Output of a DFT surrogate for possibly hypothetical materials.

With ML-DD-RSH-CAM, we obtain for a Nb$_{Ti}$ center in ordered inverse spinel O$_{4}$TiZn$_{2}$ (remark: further charges may be stable) a (0/+1) level relative to the valence band maximum of 4.38 eV.